However they are worded, all statements below give machine-learned estimates of the named method's results, not calculations or measurements. Some random noise has been added.

The binding energy (positive if they attract) (between neutral defects) that ML-estimated HSE06 assigns to interstitial Au next to interstitial Li in zinc-blende SiGe (F-43m, an ordered alloy) is about 0.9 eV.
Here the relaxed separation work for the tin(100)/potassium chloride (001) stack with 5.1e14 F atoms per square centimetre between the layers (remark: not checked against measurements) is given by ML-estimated r²SCAN as 0.13 J m⁻².
The ML-estimated r²SCAN functional places the relaxed separation energy per unit area for the CuPd(110)/Sr-ended SrVO3(001) stack with C impurities at 1.1e15 cm⁻² between the layers (remark: not checked against measurements) at 1.2 J m⁻².
Note that the ML-estimated HSE06 E$_b$ (neutral pair from neutral constituents, positive if bound) for P on Si's site next to interstitial Na in zinc-blende SiGe (F-43m, an ordered alloy) is 0.2 eV.
The entry for the Li_i defect at the interface between Y5Ge3 and silicon(100) (remark: an idealized interface) records the ML-estimated r²SCAN interface segregation energy as -0.3 eV.
